Estimates for ideal, clean interfaces

crystal  method  remark  result
cubic TiIr3(110) with a tetragonal Zr5Te4(100) overlayer  ML-estimated r2SCAN+rVV10  -  work of separation per unit area 3.7 J/m2
hexagonal PbI2(0001) with a hexagonal Al5C3N(0001) overlayer  ML-estimated r2SCAN+rVV10  -  work of separation per unit area 0.3 J/m2
NaCl-type LiH(100) with a trigonal Sm2O2Se(01-11) overlayer  ML-estimated r2SCAN+rVV10  -  work of separation per unit area 0.5 J/m2
hexagonal Na3P(10-10) with a CuAu-type NbIr(101) overlayer  ML-estimated r2SCAN+rVV10  this method failed a lab check: work of separation  work of separation per unit area 1.5 J/m2
AlB2-type ThNi2(10-11) with a cubic ZrMo2(111) overlayer  ML-estimated r2SCAN+rVV10  -  work of separation per unit area 4.1 J/m2
Pm-3m TbHg(110) on R-3c LaCuO3(10-14)  ML-estimated r2SCAN+rVV10  -  work of separation per unit area 4.6 J/m2
tetragonal KN3(100) with a rhombohedral Pt2Te3(0001) overlayer  ML-estimated r2SCAN+rVV10  this method failed a lab check: work of separation  work of separation per unit area 0.2 J/m2
tetragonal InGaAs2(100) [zincblende (110)] with a trigonal PtSe2(0001) overlayer  ML-estimated r2SCAN+rVV10  this method failed a lab check: work of separation  work of separation per unit area 0.3 J/m2
monoclinic SrGa4O7(001) with a cubic LaSb(100) overlayer  ML-estimated r2SCAN+rVV10  this method failed a lab check: work of separation  work of separation per unit area 1.1 J/m2
Pm-3m ThTe(110) on P63/mmc Sr(0001)  ML-estimated r2SCAN+rVV10  -  work of separation per unit area 1 J/m2
rhombohedral Sb(0001) with an orthorhombic CuSe2(010) overlayer  ML-estimated r2SCAN+rVV10  -  work of separation per unit area 0.4 J/m2
Immm V3B4(001) on Fd-3m Si(110)  ML-estimated r2SCAN+rVV10  this method failed a lab check: work of separation  work of separation per unit area 4 J/m2
cubic BN(110) with a rutile-type IrO2(100) overlayer  ML-estimated r2SCAN+rVV10  this method failed a lab check: work of separation  work of separation per unit area 1.3 J/m2
orthorhombic Mg2SiO4(101) with an orthorhombic Sr3As4(110) overlayer  ML-estimated r2SCAN+rVV10  -  work of separation per unit area 1.4 J/m2
orthorhombic Cu3Sn(100) with a B2 NdHg(111) overlayer  ML-estimated r2SCAN+rVV10  -  work of separation per unit area 2 J/m2
orthorhombic PbBr2(001) with a hexagonal MoTe2(0001) overlayer  ML-estimated r2SCAN+rVV10  -  work of separation per unit area 0.2 J/m2
rhombohedral Ge4As2Te7(0001) with an α-Tl(10-11) overlayer  ML-estimated r2SCAN+rVV10  this method failed a lab check: work of separation  work of separation per unit area 0.5 J/m2
wurtzite-stannite Cu2MgSiS4(010) with a CaCu5-type YCo5(10-10) overlayer  ML-estimated r2SCAN+rVV10  this method failed a lab check: work of separation  work of separation per unit area 1.5 J/m2
orthorhombic Sr2Sn(001) with a tetragonal MnAl(001) overlayer  ML-estimated r2SCAN+rVV10  this method failed a lab check: work of separation  work of separation per unit area 1.4 J/m2
Al(001) on a Ta-ended ε-Fe2N-type Ta2N(0001) substrate  ML-estimated r2SCAN+rVV10  this method has passed no lab check, and failed one on pairs that react  interface separation energy 4.3 J/m2
P42/mnm RuO2(100) on P213 CoSi(100)  ML-estimated r2SCAN+rVV10  -  work of separation per unit area 2.5 J/m2
cubic Li2Te(110) with an orthorhombic Pt2Ge3(100) overlayer  ML-estimated r2SCAN+rVV10  this method failed a lab check: work of separation  work of separation per unit area 1 J/m2
chalcopyrite MgGeP2(110) with an orthorhombic ZrGeTe4(010) overlayer  ML-estimated r2SCAN+rVV10  -  work of separation per unit area 0.4 J/m2
Pna21 BiInO3(010) on P63/mmc WSe2(0001)  ML-estimated r2SCAN+rVV10  -  work of separation per unit area 0.4 J/m2